Estimates for ideal, clean interfaces

| Crystal | Theory | Remark | Work of separation [J/m²] |
|---|---|---|---|
| Ni(111) on Ni2B(112) (CuAl2 structure) | surrogate r2SCAN+rVV10 | this method has passed no lab check, and failed one on pairs that react | 4.2 |
| TiSb<sub>2</sub>(101) on top of Zr<sub>3</sub>Si(100) | surrogate r2SCAN+rVV10 | - | 2.8 |